Approximate values from a learned model for real and hypothetical materials:

With ML-r2SCAN meta-GGA, we obtain for the crystalline HfTiC2/a-Al2O3 interface, with 7 interfacial O atoms per nm² (remark: a learned potential made the glass) a W_sep (unrelaxed) of 1.95 J/m2. With ML-r2SCAN meta-GGA, we obtain for the Ag3Y/a-Al2O3 interface (remark: a learned potential made the glass) a W_sep (unrelaxed) of 1.86 J/m2. With ML-r2SCAN meta-GGA, we obtain for Re3La on amorphous HfO2 (remark: a learned potential made the glass) a W_sep (unrelaxed) of 2.76 J/m2. With ML-r2SCAN meta-GGA, we obtain for the largely disordered IrLu/a-HfO2 interface (remark: a learned potential made the glass) a W_sep (unrelaxed) of 4.39 J/m2.